Surrogate-model predictions

| formula | symmetry | case | theory | remark | result |
|---|---|---|---|---|---|
| 4H-SiC | - | complex of one Al atom in place of a host C atom and an extra H atom between lattice sites at nearest-neighbour separation | ML-predicted HSE06 | - | binding energy for E_F pinned at the conduction band's bottom -0.32 eV |
| monoclinic HfO2 | - | C on the Hf site paired with a F interstitial | surrogate HSE06 | - | binding energy (attraction positive) for C_Hf(0) + F_i(-1) → C_Hf–F_i(-1) 1.11 eV |
| bixbyite In2O3 | Ia-3 | nearest-neighbor pair of W at an In site and Be at an In site | estimated HSE06 | - | binding energy for Be_In(-1) + W_In(+3) → Be_In–W_In(+2) 1.45 eV |
| alpha-Al2O3 | R-3c | nearest-neighbour configuration of the O vacancy and substitutional Nb on the Al site | ML-HSE06 | shallow levels aren't counted | transition level below conduction band (-1/-2) 1.06 eV |
| α-SnO | P4/nmm | As at an O site next to K on the Sn site | estimated HSE06 | shallow levels aren't counted | position of the +1/0 level above the VBM 0.26 eV |
| beta-Ga2O3 | C2/m | Cr interstitial as a nearest neighbour of Zn at a site normally held by Ga | surrogate HSE06 | - | binding energy with pair and constituents neutral 3.55 eV |
| HfZrO4 | - | +5 state of N atom at an interstitial site, ordered ferroelectric | surrogate r2SCAN | - | long-range migration barrier 1.09 eV |
| wurtzite AlN | P63mc | O on N's site next to Sn on Al's site | surrogate HSE06 | - | binding energy of the pair in charge state -2 1.76 eV |
| β-Si3N4 | - | B_Si substitution paired with Ta substituting for Si | ML-predicted HSE06 | shallow levels aren't counted | -1/-2 ionization level above the VBM 5.08 eV |
| diamond cubic Si | - | Sb occupying one Si site next to one Se atom in place of a host Si atom | estimated HSE06 | - | defect-pair binding energy for Sb_Si(+1) + Se_Si(0) + e⁻ → Sb_Si–Se_Si(0) 0.78 eV |
| monoclinic ZrO2 | - | nearest-neighbour configuration of one Cl atom in an interstitial position and Sr at a site normally held by Zr | ML-predicted HSE06 | - | energy released by the reaction Sr_Zr(0) + Cl_i(+2) → Sr_Zr–Cl_i(+2) 0.95 eV |
| c-BN | - | one Li atom in place of a host B atom adjacent to Si at a site normally held by B | surrogate HSE06 | - | binding energy when E_F lies at the conduction band's bottom 1.37 eV |